Output of a DFT surrogate for real and hypothetical materials

Q: What does ML-HSE give for hexagonal Ti₂CdPbO₆ (space group P6₃mc, no. 186)?
A: The electronic permittivity is 5.43.

Task: estimate the ML-r²SCAN result for BaEuF5 (space group C2/c).
Answer: electron effective mass 41 m_e

Q: What does ML-r²SCAN give for rhombohedral Mn₃Cr₃S₈ (space group R-3m, no. 166)?
A: The bulk modulus is 84 GPa.

Task: estimate the ML-r²SCAN result for cubic Fe₃Te₄Pd₆Ru (space group Fm-3m, no. 225).
Answer: mean linear thermal expansion at 300 K 16.1 ppm/K

Q: What does ML-r²SCAN with hybrid band edges give for GaN with an amorphous GeₓHf₁₋ₓO₂ (x = 0.8) overlayer (remark: a learned potential made the glass; this method failed a lab check)?
A: The electron barrier is 1.23 eV.

Q: What does ML-r²SCAN with HSE06 band edges give for VPt3 on InGaP2(001) (remark: this method failed a lab check)?
A: The electron barrier is 0.85 eV.

Task: estimate the ML-r²SCAN result for cubic YbSbPd₂O (space group P2₁3, no. 198).
Answer: shear modulus 25.1 GPa

Q: What does ML-r²SCAN+rVV10 with HSE06 band edges give for monolayer α-In2Se3 (tetrahedral In down) on As(0001) (remark: this method failed a lab check)?
A: The electron barrier is 0.57 eV.

Task: estimate the ML-r²SCAN+rVV10 result for amorphous Fe75Zn25 oxide (remark: a learned potential made the glass).
Answer: density 5.29 g/cm³

Task: estimate the ML-r²SCAN+rVV10 result for Os(0001)/Cu₂O(111) (remark: this method failed a lab check).
Answer: work of separation 2.61 J/m²

Task: estimate the ML-r²SCAN result for amorphous Ni₃₈Mo₃₁Hf₁₅B₁₆ (remark: a learned potential made the glass).
Answer: density 10.35 g/cm³

Task: estimate the ML-r²SCAN result for tetragonal NbTi₃N₄ (space group P4₁2₁2, no. 92).
Answer: mean linear thermal expansion at 300 K 7.4 ppm/K

Q: What does ML-r²SCAN+rVV10 give for amorphous (La₂O₃)₀.₅₈(Y₂O₃)₀.₄₂ (remark: a learned potential made the glass)?
A: The formation energy is -3.71 eV/atom.

Q: What does ML-r²SCAN+D3 give for amorphous Ta₂₁Ga₉Te₇₀ (remark: a learned potential made the glass)?
A: The predicted gap without tail states is 1.20 eV.

Q: What does ML-r²SCAN+rVV10 give for amorphous Si₅₉B₄₁ (at.%, 2.251 g/cc) (remark: a learned potential made the glass)?
A: The formation energy is 0.31 eV/atom.

Q: What does ML-r²SCAN+rVV10 with HSE06 band edges give for cubic Cs₂TeCl₆(100) deposited on cubic LuNiSb(100)?
A: The valence offset (film less substrate) is -2.82 eV.